Estimates from a network trained on simulations (not simulated directly).

[ML-r2SCAN meta-GGA] LaAl(BO3)2 in C2, (010) surface, from the bulk band edges: E_vac − E_VBM = 7.48 eV
[ML-DFT (PBEsol)] tetragonal Eu5Ir2AtCl in I4/mcm: shear modulus of elasticity = 19.4 GPa
[ML-r²SCAN+rVV10 with HSE06 band edges] In2Se3 in Cc, interstitial H, in the growth that favours it most (remark: further charges may be stable): energy of defect formation with the Fermi level at the gap centre = 0.88 eV
[ML-r2SCAN meta-GGA] cubic ZrNbMo4 in F-43m: predicted electronic band gap = 0.00 eV
[ML-r2SCAN meta-GGA] orthorhombic TaIrSc3 in Cmcm, (151) facet: work function = 3.40 eV
[ML-r2SCAN meta-GGA] cubic Sc7Ga24ZrO32 in P-43m, (331) facet: γ_surf = 0.64 J/m²
[ML-r²SCAN+rVV10 with HSE06 band edges] orthorhombic BaTiO3(010)/MgH2(110) heterostructure: ΔEv (BaTiO3 relative to MgH2) = -1.22 eV
[ML-HSE06 hybrid DFT] TlInP2S7 in C2: electronic contribution to the dielectric constant = 5.32
[ML-r2SCAN meta-GGA] La2YTe3AsP2 in Pnma, As and Y on each other's sites, charge: 0: energy cost of swapping two nearby atoms = 1.93 eV
[an ML model of a learned potential] Si18As18Te47S17 glass (at.%): density ρ = 4.16 g/cc
[ML-r2SCAN meta-GGA] tetragonal AmOF in P4/nmm: shear modulus of elasticity = 53 GPa
[ML-r2SCAN meta-GGA] cubic Rb2SnBr6 in Fm-3m, (210) facet: E_vac − E_VBM = 6.82 eV
[ML-r2SCAN meta-GGA] Ba6CrGaSn3Bi2O15 in P-1: formation energy = -2.28 eV atom⁻¹
[ML-DFT (PBEsol)] InRe3N6 in P-62m: compression modulus = 158 GPa
[ML-r²SCAN+rVV10] triclinic B12H10Br4Cd2N4 in P-1: CBM effective mass = 2.19 mₑ
[ML-r2SCAN meta-GGA] tetragonal Ca3GaN3 in P4/mmm: hole effective mass = 0.99 mₑ